Machine-learning estimates, not calculations

compound & functional & remark & work of separation W_sep [J m-2] \\
\hline
Fm-3m Cu(100) on Pm-3m LaMg(100) & ML-predicted r2SCAN+rVV10 & - & 2.3 \\
P63/mmc PtSb(10-10) on I-42m Ag2ZnSnS4(001) & ML-predicted r2SCAN+rVV10 & this method failed a lab check: work of separation & 0.79 \\